Note: every value here is a machine-learned estimate of the named method's result; none was calculated or measured. Some random noise has been added.

The predicted relaxed film-substrate work of separation for the Pd(111)-on-BeAl2O4(100) (olivine structure) interface carrying 4.1e14 C atoms per square centimetre (remark: this method failed a lab check: a work of adhesion's change between two substrates), using ML-r2SCAN+rVV10, is 1.79 J/m².
In the ML-r2SCAN+rVV10 description of an overlayer of Mo(110) on Pd-ended PdCoO2(0001) (delafossite structure) with a sheet density of 7.3e14 B atoms per cm² at the buried interface (remark: this method has passed no lab check, and failed one on pairs that react), the work of separation (relaxed, with the impurity staying on whichever surface gives the lower energy) is 5.5 J/m².
The ML-r2SCAN+rVV10 relaxed separation work (lower of the values for leaving the impurity on the film or on the substrate) for the Cu3Au(111)/fluorite-type CaF2(111) interface after the addition of an amount of Ti equivalent to 1/4 ML (remark: this method failed a lab check: a work of adhesion's change between two substrates) is 1.0 J/m2.
For Cu(111) deposited over O at 1/4 monolayer coverage on Ti2N(111) (anti-rutile structure) (remark: this method has passed no lab check, and failed one on pairs that react), the relaxed work of adhesion expected from ML-r2SCAN+rVV10 is about 1.59 J/m².
As for the Sn(100)/Al2O3(100) (β-gallia structure) boundary decorated with 8.2 atoms of Cl per square nanometre (remark: this method failed a lab check: a work of adhesion's change between two substrates), the relaxed work of separation (cost per unit area of detaching the film, with the impurity on the more favourable face) with ML-r2SCAN+rVV10 comes out at about 0.4 J/m2.
The relaxed separation work for Au(001) deposited over 1.14 ML of F on IrSi(011) (MnP structure) (remark: not checked against measurements), according to ML-r2SCAN, is 0.22 J/m2.
System: CoSi2(111) (fluorite structure) covered first with 8.2e14 atoms/cm² of O and then with Bi(0001) (remark: this method has passed no lab check, and failed one on pairs that react); functional: ML-r2SCAN+rVV10; work of separation: about 0.5 J/m².
The relaxed interfacial work of separation obtained with ML-r2SCAN+rVV10 for CuAl2-type Ta2B(101) coated with Nb(110), with a sheet density of 6.9e14 N atoms per cm² at the boundary (remark: this method has passed no lab check, and failed one on pairs that react) is 4.1 J/m2.
System: the Au(001)/α-cristobalite-type SiO2(101) boundary decorated with an amount of H equivalent to 1.07 ML (remark: not checked against measurements); functional: ML-r2SCAN; relaxed interfacial work of separation: about 0.1 J/m².
Density functional theory with ML-r2SCAN+rVV10 puts the relaxed separation work (lower of the values for leaving the impurity on the film or on the substrate) for a film of Au(111) on TiSi2(111) (C49 structure) with 1.4e15 atoms/cm² of S at the interface (remark: this method has passed no lab check, and failed one on pairs that react) at 0.9 J/m².
Going by ML-r2SCAN, the interfacial work of separation for the Au(001)/HfO2(-111) (baddeleyite structure) boundary decorated with O at a coverage of 1/2 ML (remark: not checked against measurements) should be 0.5 J/m².
Based on ML-r2SCAN+rVV10, the separation energy per unit area (after relaxation, impurity kept on the side that minimizes the energy) for Ag(001) bonded to rutile-type IrO2(101) with B at a coverage of 1/3 ML in between (remark: this method has passed no lab check, and failed one on pairs that react) is estimated at 1.16 J/m2.
As for a layer of In(101) on a substrate of rock salt-type ZrC(001) with an amount of S equivalent to 2/3 ML sandwiched between them (remark: this method has passed no lab check, and failed one on pairs that react), the work of separation after relaxation with ML-r2SCAN+rVV10 comes out at about 0.7 J/m².
Our ML-r2SCAN estimate of the relaxed film-substrate work of separation for RuAl(110) on rock salt-type NaCl(110) with 13.7 atoms of Cr per square nanometre where the two meet (remark: not checked against measurements) is about 0.57 J/m².
Next is Sb(0001) on MnP-type NiSi(011) with an amount of F equivalent to 0.83 ML where the two meet (remark: this method has passed no lab check, and failed one on pairs that react), where ML-r2SCAN+rVV10 puts the work of separation (relaxed separated slabs minus the joined interface, per unit area, with the impurity on its preferred side) at 0.46 J/m2.
